Pb(111) on top of rutile-structured TiO2(100) by ML-r²SCAN+rVV10 -> interfacial separation 2.74 Å
Al(111) on top of Si-terminated Mo5Si3(110) by ML-r²SCAN+rVV10 -> interfacial separation 1.79 Å
Pb(111) on top of CaF2(110) by ML-r²SCAN+rVV10 -> interfacial separation 3.06 Å
Cr(110) on AlN(10−10) (wurtzite structure) by ML-r²SCAN+rVV10 -> interfacial separation 2.05 Å